formula & space group & method & largest principal plasma frequency [eV] \\
\hline
tetragonal Pd-Pt compound PdPt & P4/nmm & ML-DFT-r2SCAN & 7.48 \\
orthorhombic calcium lanthanum lutetium selenide (Ca$_3$La$_2$LuSe$_6$) & Imm2 & ML-DFT-r2SCAN & 3.55 \\
Ca2CoTa2 & C2/m & ML-DFT-r2SCAN & 3.20 \\
monoclinic Mg-Mn-Ta-Ir compound Mg$_2$MnTaIr$_4$ & P2/m & ML-DFT-r2SCAN & 3.99 \\
La6CoPt & P-31c & ML-DFT-r2SCAN & 2.10 \\
orthorhombic Y-Fe-Ag compound Y$_2$Fe$_2$Ag & Cmmm & ML-DFT-r2SCAN & 3.92 \\
Zn4Cd4Sb & Cmc21 & ML-DFT-r2SCAN & 5.63 \\
tetragonal strontium magnesium gallium germanide (Sr$_2$MgGa$_3$Ge$_4$) & P$\bar{4}$m2 & ML-DFT-r2SCAN & 6.45 \\
monoclinic Ag-Ni-In compound Ag$_8$NiIn$_2$ & C2/m & ML-DFT-r2SCAN & 6.93 \\
tetragonal Pd$_2$SnGa$_5$V$_4$Mg$_3$ & P4/mmm & ML-DFT-r2SCAN & 2.75 \\
orthorhombic NPd$_2$Ga$_2$ & Fddd & ML-DFT-r2SCAN & 4.16 \\
Ca3YIn4O12 & Pm & ML-r2SCAN+U & 0.80 \\
hexagonal Hf-Fe-Ga compound Hf$_6$FeGa$_2$ & P$\bar{6}$2m & ML-DFT-r2SCAN & 4.82 \\
Ca6IrTe2 & P-62m & ML-DFT-r2SCAN & 1.96 \\
ScZr2InC & P4/mmm & ML-DFT-r2SCAN & 3.71 \\
rhombohedral Y$_2$ZnGe$_8$Pt$_4$Rh & R$\bar{3}$m & ML-DFT-r2SCAN & 4.38 \\